These calculated values have been blurred a little, so none is exact.

Modelling the magnesium–sulfur complex (Mg_Ga–S_P) in 3C-GaP with approximate DFT-r2SCAN, one finds that the energy of the lowest-lying structure found with net charge 0 and pair distance 4.52 Å, referenced to the closest pair is 0.54 eV.
When As on Si's site next to a vacancy of Si in 4H-SiC (P63mc) (remark: As_Si–v_Si(0) can rearrange into a lower defect; As_Si–v_Si can rearrange into a lower defect; v_Si can rearrange into a lower defect) is treated with approximate DFT-HSE06, the E_b (E_F at midgap, positive = bound) is 0.54 eV.
For hcp Er(10-10)/cubic Si(100) (remark: this method failed a lab check: work of separation), the approximate r2SCAN+rVV10 work of separation (WoS) is about 3.0 J/m².
At the approximate r2SCAN (VASP, relaxed, k points: 3) level, the change in electron barrier height (ΔΦ_B,n) for the Al-doped a-Ti₀.₅₀Si₀.₅₀/Si contact (wide-cell sample 3, dopant on Si site 3 in plane 4, with 4 Si neighbors) is about 0.32 eV.
Approximate DFT-r2SCAN highest transition-state energy among solute hops for diffusion of the P_As-Vac_As complex in zinc-blende AlAs (No. 216, singly negative): about 2.25 eV.
In this work, the vacancy formation energy E_f for diffusion of the Al_W-Vac_W complex in bcc W (No. 229) at the approximate DFT-r2SCAN level is about 3.97 eV.
This section concerns the fluorine–nitrogen complex (F_O–N_O) in zircon (ZrSiO₄), whose charge-state transition level (+/0) referenced to the VBM in approximate DFT-HSE06 is 2.31 eV.
